Output of a DFT surrogate for known or invented materials (not calculations).

| Compound | Symmetry | Theory | Remark | Result |
|---|---|---|---|---|
| LaY3F5 | P-6m2 | ML-PBEsol | - | phonon-limited resistivity at 300 K 98 μΩ cm |
| Bi(0001)–single-layer ZrNCl interface | - | ML-r2SCAN+rVV10 with HSE06 band edges | this method failed a lab check | electron barrier 0.19 eV |